| Formula | Method | Remark | Elastic modulus [GPa] |
|---|---|---|---|
| amorphous Co63In37 oxide | ML-r²SCAN+rVV10 | a learned potential made the glass | 107 |
| Co₆₉Mo₂₇C₄ metallic glass | ML-r2SCAN | a learned potential made the glass; the modulus is about 15% above a fully relaxed glass's | 170 |
| amorphous Si54Sc46 oxynitride with 54% N | ML-r²SCAN+rVV10 | a learned potential made the glass | 150 |
| amorphous Ga68S32 | ML-r²SCAN+rVV10 | a learned potential made the glass | 72 |
| a-Zr₆₀Ge₂₂Sb₁₈ | ML-r²SCAN+rVV10 | a learned potential made the glass | 105 |
| a-HfO₂-ZrO₂-Al₂O₃ (molar ratio 76.2:18:5.8) | ML-r²SCAN+rVV10 | a learned potential made the glass | 150 |
| a-In₂O₃-TiO₂-MgO-ZnO (molar ratio 38.9:26.4:18.1:16.7) | ML-r²SCAN+rVV10 | a learned potential made the glass | 110 |
| a-Se₅₆Ga₄₀Ge₄ | ML-r²SCAN+rVV10 | a learned potential made the glass | 40 |
| a-HfO₂-GeO₂-ZrO₂ (molar ratio 44:31:25) | ML-r²SCAN+rVV10 | a learned potential made the glass | 117 |
| amorphous Si89Hf11 oxynitride with 29% N | ML-r²SCAN+rVV10 | a learned potential made the glass | 115 |
| amorphous Hf91Lu9 oxynitride with 42% N | ML-r²SCAN+rVV10 | a learned potential made the glass | 161 |
| a-SiO₂-HfO₂-Al₂O₃ (molar ratio 74.1:20.1:5.8) | ML-r²SCAN+rVV10 | a learned potential made the glass | 74 |
| a-B₅₉N₁₃Si₂₈ (density 2.746 g/cm³) | ML-r²SCAN+rVV10 | a learned potential made the glass | 258 |
| a-Ta₂O₅-TiO₂ (molar ratio 58.7:41.3) | ML-r²SCAN+rVV10 | a learned potential made the glass | 96 |
| a-La₂O₃-Ga₂O₃-TiO₂-ZrO₂ (molar ratio 33.6:22.7:31.2:12.5) | ML-r²SCAN+rVV10 | a learned potential made the glass | 94 |
| a-B₄₅Fe₃₄Co₂₁ | ML-r2SCAN | a learned potential made the glass; the modulus is about 15% above a fully relaxed glass's | 230 |
| a-SiO₂-MgO-La₂O₃-K₂O (molar ratio 57.8:26.6:11.6:4) | ML-r²SCAN+rVV10 | a learned potential made the glass | 76 |
| amorphous As11Si9Te80 | ML-r²SCAN+rVV10 | a learned potential made the glass | 18 |
| a-Te₄₈Se₃₂Zr₂₀ | ML-r²SCAN+rVV10 | a learned potential made the glass | 24 |
| a-Ta₂O₅-Lu₂O₃-MgO (molar ratio 55.4:23.2:21.4) | ML-r²SCAN+rVV10 | a learned potential made the glass | 102 |
| a-W₃₇S₃₃Si₂₆H₄ (density 2.419 g/cm³) | ML-r²SCAN+rVV10 | a learned potential made the glass | 123 |
| amorphous In61S28Se11 | ML-r²SCAN+rVV10 | a learned potential made the glass | 40 |
| amorphous Sn41W34Al25 oxide | ML-r²SCAN+rVV10 | a learned potential made the glass | 83 |
| a-S₄₆Ge₂₄Te₂₃Ga₇ | ML-r²SCAN+rVV10 | a learned potential made the glass | 22 |
| amorphous Mg92Sr8 oxynitride with 19% N | ML-r²SCAN+rVV10 | a learned potential made the glass | 109 |
| Co₃₈Fe₃₇Ni₂₅ metallic glass | ML-r2SCAN | a learned potential made the glass; the modulus is about 15% above a fully relaxed glass's | 152 |
| amorphous Si67C33 at 2.729 g/cm³ | ML-r²SCAN+rVV10 | a learned potential made the glass | 206 |
| a-Se₄₅S₃₉As₁₆ | ML-r²SCAN+rVV10 | a learned potential made the glass | 12 |
| a-GeO₂-ZnO-WO₃-In₂O₃ (molar ratio 40.2:32.8:21.2:5.8) | ML-r²SCAN+rVV10 | a learned potential made the glass | 62 |
| a-ZnO-GeO₂-Ga₂O₃ (molar ratio 91.8:6.1:2) | ML-r²SCAN+rVV10 | a learned potential made the glass | 87 |
| amorphous C43Si38B14O5 at 2.226 g/cm³ | ML-r²SCAN+rVV10 | a learned potential made the glass | 172 |
| a-Se₄₄Te₄₁Ag₁₀S₅ | ML-r²SCAN+rVV10 | a learned potential made the glass | 22 |